Values estimated by a neural network for known or invented materials:

With ML-r2SCAN+rVV10, we obtain for amorphous Si37B27Ca19Ba17 oxide (remark: a learned potential made the glass) a modulus of elasticity of 54 GPa.
With ML-r2SCAN+rVV10, we obtain for non-crystalline (HfO2)0.545(Sc2O3)0.212(ZrO2)0.242 (remark: a learned potential made the glass) a modulus of elasticity of 144 GPa.
Calculations on a-Co58Ta6P36 (at.%) with ML-r2SCAN (remark: a learned potential made the glass; the modulus is about 15% above a fully relaxed glass's) yield a modulus of elasticity of 179 GPa.
Calculations on amorphous In73Al14Ga13 oxide with ML-r2SCAN+rVV10 (remark: a learned potential made the glass) yield a modulus of elasticity of 112 GPa.
With ML-r2SCAN+rVV10, we obtain for non-crystalline Nb8Si11Te81 (at.%) (remark: a learned potential made the glass) a modulus of elasticity of 19 GPa.
With ML-r2SCAN+rVV10, we obtain for non-crystalline Nb5Te43Se52 (at.%) (remark: a learned potential made the glass) a modulus of elasticity of 17 GPa.
Calculations on non-crystalline Co46B54 (at.%) with ML-r2SCAN (remark: a learned potential made the glass; the modulus is about 15% above a fully relaxed glass's) yield a modulus of elasticity of 233 GPa.
Calculations on amorphous titanium niobium germanium oxide (Nb/(Ti+Nb+Ge) = 0.18, Ge/(Ti+Nb+Ge) = 0.09) with ML-r2SCAN+rVV10 (remark: a learned potential made the glass) yield a modulus of elasticity of 106 GPa.
Calculations on non-crystalline Si57C28H9B6 (ρ = 1.902 g/cm³) with ML-r2SCAN+rVV10 (remark: a learned potential made the glass) yield a modulus of elasticity of 88 GPa.
With ML-r2SCAN+rVV10, we obtain for non-crystalline In29Ge7Se53S11 (at.%) (remark: a learned potential made the glass) a modulus of elasticity of 30 GPa.
Calculations on non-crystalline (TiO2)0.57(BaO)0.23(WO3)0.2 with ML-r2SCAN+rVV10 (remark: a learned potential made the glass) yield a modulus of elasticity of 69 GPa.
With ML-r2SCAN+rVV10, we obtain for non-crystalline (Y2O3)0.285(ZrO2)0.54(Al2O3)0.175 (remark: a learned potential made the glass) a modulus of elasticity of 129 GPa.